Predictions of a model fitted to DFT for possibly hypothetical materials

| formula | space group | system | functional | energy to exchange two nearby atoms [eV] |
|---|---|---|---|---|
| SnAs4S8 | F-43m | As and Sn on each other's sites, charge: 0 | ML-r2SCAN+rVV10 | 0.74 |
| Mn4Fe8AlB4 | No. 115 | (Mn_B + B_Mn) defect complex, charge: 0 | ML-r2SCAN meta-GGA | 1.45 |
| Ge4TeO3 | No. 160 | (Ge_Te + Te_Ge) defect complex, charge: 0 | ML-r2SCAN+rVV10 | 1.47 |
| Bi2IrO7 | Pc | Ir–Bi antisite pair, charge: 0 | ML-r2SCAN meta-GGA | 1.56 |
| Lu2CoRu3 | No. 166 | (Co_Lu + Lu_Co) defect complex, charge: 0 | ML-r2SCAN meta-GGA | 2.29 |
| Zn3Ga6Ag2Se7S6 | No. 2 | (Ga_S + S_Ga) defect complex, charge: 0 | ML-r2SCAN meta-GGA | 3.45 |
| GeO2 | I-42d | Ge and O on each other's sites, charge: 0 | ML-r2SCAN+rVV10 | 8.34 |
| Fe10Re2Ni4Pt | No. 2 | (Re_Ni + Ni_Re) defect complex, charge: 0 | ML-r2SCAN meta-GGA | 0.13 |